# Approximate values from a learned model for materials that may not exist (not first-principles results)

[ML-r²SCAN] Fe₂TeO₆ in P4₂/mnm, No. 136, neutral Te vacancy, at the Te-rich extreme: formation energy = 10.00 eV
[ML-r²SCAN] BaBr2F8 in P-1 (remark: without LO-TO splitting): maximum zone-center phonon frequency (no LO-TO splitting) = 570 cm^-1
[ML-DD-RSH-CAM] Sr(NO3)2 in Pa-3, F on O's site (remark: further charges may be stable): charge-state transition level (-1/0) referenced to the VBM = 5.00 eV
[ML-r2SCAN with HSE06 band edges] orthorhombic AgInSe₂, antisite In on the Se sublattice, growth conditions giving the lowest defect formation energy (remark: further charges may be stable): midgap formation energy = 2.28 eV
[ML-r²SCAN] Zr₄Cd₄Ni₁₄C₂N₃ in Pnma, No. 62: Drude plasma frequency = 1.96 eV
[ML-r2SCAN with hybrid band edges] GaN/Er₀.₅Ga₀.₅O₀.₉₁N₀.₃₉ interface (remark: a learned potential made the glass; this method failed a lab check; 4f levels left out): electron barrier height = 0.67 eV
[ML-r²SCAN] Al on amorphous ZrO2 with 2 O/nm² between them (remark: a learned potential made the glass): work of adhesion W_ad for rigid separation = 2.81 J/m^2
[ML-HSEsol] Cs₂NaPb₃F₁₅ in Immm, No. 71: predicted band gap = 4.98 eV